Predictions of a model fitted to DFT (not simulated directly):

With ML-r2SCAN meta-GGA, we obtain for a film of Au<sub>3</sub>Pt on a-HfSiO<sub>4</sub>, with 7 interfacial O atoms per nm² (remark: a learned potential made the glass) a rigid work of separation of 1.58 J/m². Calculations on triclinic MoH<sub>12</sub>Tl<sub>8</sub>O<sub>6</sub> (P-1) with ML-HSE06 hybrid DFT yield an electronic contribution to the dielectric constant of 5.83. Calculations on anti-ThCr2Si2-type La<sub>2</sub>BiO<sub>2</sub>(101) on top of cubic CdF<sub>2</sub>(110), lattice match 3 with ML-r2SCAN+rVV10 with HSE06 band edges (remark: this method failed a lab check) yield an n-type barrier height of -0.04 eV. Calculations on the (001) surface of monoclinic P<sub>2</sub>Te<sub>3</sub> (C2/m) (from the bulk band edges) with ML-r2SCAN+rVV10 yield an ionization potential of 4.75 eV. With ML-PBEsol+U, we obtain for Ba2BiIrO6 (R-3) (remark: without LO-TO splitting) a highest-frequency Γ mode without LO–TO splitting of 664 cm-1. Calculations on tetragonal Ni<sub>2</sub>HfO<sub>4</sub> (I4/mmm) (temperature: 300) with ML-r2SCAN meta-GGA yield an isotopically pure average lattice thermal conductivity at 300 K (r2SCAN, BTE) of 9.6 W/mK. Calculations on orthorhombic Ba<sub>2</sub>Ag<sub>3</sub>Al<sub>5</sub> (Ibam) with ML-r2SCAN meta-GGA yield an E<sub>f</sub> of -0.25 eV atom⁻¹. With ML-r2SCAN with HSE06 band edges, we obtain for an ErBi contact to AlGaN<sub>2</sub>(0001) (remark: this method failed a lab check; 4f levels left out) an n-type barrier height of 1.36 eV. Calculations on N substituting for O in monoclinic silicon dioxide (C2/c) with an ML model of the study of a defect (r2SCAN, against HSE06's band edges) (remark: further charges may be stable) yield a formation energy of the defect with the Fermi level at mid-gap, under growth conditions that favour it of 2.32 eV. With ML-r2SCAN meta-GGA, we obtain for the (001) surface of tetragonal SrCuO<sub>2</sub> (P4/mmm) an ionization potential of 2.36 eV. With ML-r2SCAN+rVV10 with HSE06 band edges, we obtain for R-3c ZnCO3(10-14) on P41212 TeO2(110), fit 4 a valence band step from TeO<sub>2</sub> to ZnCO<sub>3</sub> of -1.20 eV. Calculations on Si<sub>0.78</sub>Mg<sub>0.22</sub>O<sub>0.91</sub>N<sub>0.58</sub> glass with ML-r2SCAN meta-GGA (remark: a learned potential made the glass) yield a static dielectric constant of 7.19. With ML-GGA-PBEsol, we obtain for monoclinic Sc<sub>5</sub>PbS<sub>5</sub> (C2/m) a resistivity ρ at 300 K of 34.2 μΩ·cm. Calculations on Al<sub>0.45</sub>La<sub>0.42</sub>Ba<sub>0.13</sub>O<sub>0.49</sub>N<sub>0.63</sub> glass with ML-r2SCAN+rVV10 (remark: a learned potential made the glass) yield a Young's modulus of 86 GPa. With ML-r2SCAN meta-GGA, we obtain for the (100) surface of triclinic Ba<sub>8</sub>Ca<sub>3</sub>FeSi<sub>8</sub>Br<sub>16</sub>O<sub>20</sub> (P1) an ionization potential of 4.58 eV. Calculations on a single gallium impurity atom in α-chromium metal with ML-r2SCAN meta-GGA yield a solution energy referenced to the solute's elemental chemical potential of -0.15 eV. With ML-r2SCAN+rVV10 with HSE06 band edges, we obtain for tetragonal BaMoO<sub>4</sub>(101) on tetragonal Nd<sub>2</sub>O<sub>2</sub>Te(101), lattice match 2 (remark: 4f levels left out) a valence band step from Nd<sub>2</sub>O<sub>2</sub>Te to BaMoO<sub>4</sub> of -3.87 eV. Calculations on rhombohedral NaYS<sub>2</sub>(10-14) on cubic CsPbCl<sub>3</sub>(100) with ML-r2SCAN+rVV10 with HSE06 band edges yield a valence band step from CsPbCl<sub>3</sub> to NaYS<sub>2</sub> of -0.80 eV. With ML-r2SCAN+rVV10, we obtain for monoclinic La<sub>2</sub>WO<sub>5</sub>(O<sub>2</sub>) (P2<sub>1</sub>) a bulk modulus K of 102 GPa. Calculations on the RhTe<sub>2</sub>/MoSe<sub>2</sub> monolayer junction with ML-r2SCAN+rVV10 yield an unrelaxed W<sub>sep</sub> of 0.33 J/m². With ML-r2SCAN meta-GGA, we obtain for trigonal Mn<sub>2</sub>VCu<sub>3</sub>Ge<sub>6</sub> (P-3m1) a predicted band gap E<sub>g</sub> of 0.00 eV. Calculations on Be vacancy in TiBe16Sn14TeAs32 (P1) (in the growth that favours it most) with ML-r2SCAN+rVV10 with HSE06 band edges (remark: further charges may be stable) yield a formation energy with the Fermi level at midgap of 1.28 eV. Calculations on monoclinic Ag<sub>2</sub>NiMnO<sub>4</sub> (P2/c) with ML-r2SCAN+U (remark: without LO-TO splitting) yield a highest-frequency Γ mode without LO–TO splitting of 645 cm-1. With ML-r2SCAN+rVV10, we obtain for tetragonal TaO<sub>2</sub>(100) on an orthorhombic IrSi(010) substrate (remark: this method failed a lab check) an interface separation energy of 1.77 J/m². With ML-r2SCAN meta-GGA, we obtain for a film of Cu<sub>3</sub>Mo on a-HfSiO<sub>4</sub>, with 7 interfacial O atoms per nm² (remark: a learned potential made the glass) a rigid work of separation of 1.74 J/m². With ML-r2SCAN meta-GGA, we obtain for the (11-1) surface of monoclinic La<sub>2</sub>Ir<sub>2</sub>Ti (C2/c) a work function Φ of 2.80 eV. With ML-r2SCAN meta-GGA, we obtain for the (11-20) surface of trigonal YSc<sub>3</sub>Al<sub>8</sub> (P3m1) a work function Φ of 4.12 eV. With ML-r2SCAN meta-GGA, we obtain for the (101) surface of orthorhombic CuZnO<sub>2</sub> (Pmc2<sub>1</sub>) an ionization potential of 5.28 eV. With ML-r2SCAN meta-GGA, we obtain for tetragonal La<sub>31</sub>Cr (P4/mmm) a bulk modulus K of 23.0 GPa. With ML-r2SCAN meta-GGA, we obtain for monoclinic Rb<sub>3</sub>SnF<sub>7</sub> (Cm) a conduction-band effective mass of 0.70 m0. Calculations on Se<sub>55</sub>Te<sub>19</sub>Sb<sub>13</sub>Ge<sub>13</sub> glass with ML-r2SCAN+D3 (remark: a learned potential made the glass) yield a form. energy of -0.09 eV atom⁻¹. Calculations on the (111) surface of orthorhombic ScHfZrGa (Pmmm) with ML-r2SCAN meta-GGA yield a work function Φ of 3.86 eV.